Approximate values from a learned model.

Compound  Symmetry  System  Theory  Electron work function [eV]
TiSc$_5$Ga$_6$ intermetallic  Immm, No. 71  (101) surface  ML-r2SCAN  3.68